formula	space group	case	method	remark	result
Pb7Sb2F20	C2/m	-	ML-r²SCAN	-	ε_inf 3.2
Na2GeSiS4	Pmn2_1	-	ML-HSE06+D3	-	estimated Eg 2.9 eV
GaN (0001)–TiCu interface	-	-	ML-r²SCAN	-	areal energy density of the interface -0.5 J m⁻²
Au3Al	P321	gold interstitial migration, path: the easiest	ML-r2SCAN on a learned potential's paths	-	activation energy for migration 0.0 eV
molybdenum triselenide (MoSe3)	P2_1/c	(110)-oriented surface	ML-r2SCAN+U+rVV10	-	valence band maximum below the vacuum level 5.1 eV
Mo5Ge3 (100) [I4/mcm] grown on Gd2O3 (110) [Ia-3]	-	-	ML-r2SCAN+rVV10	this method failed a lab check	ideal work of separation 1.6 J m⁻²
Pb2Sc4HfO12	P-1	T/K = 300	ML-r²SCAN	-	κ_lat without phonon-isotope scattering 5 W/(m K)
Si (100)–ScCu2Ga interface, with interfacial Cl	-	-	ML-r²SCAN	-	areal energy density of the interface 0.2 J m⁻²
Zn15Be16CdTe32(310)	I-4m2	-	ML-r²SCAN	-	surface energy 0.4 J m⁻²
BaPdZn11	C2/m	-	ML-r²SCAN	-	E_form -0.2 eV/atom
Ni2ScO4(100)	Fd-3m	-	ML-RPBE	-	*OOH adsorption energy ΔE from RPBE 3.6 eV
Li3NpPu2S6	C2/m	lithium interstitial migration, ion charge: 1, path: the easiest	ML-r2SCAN+rVV10 on a learned potential's paths	-	activation energy for migration 0.4 eV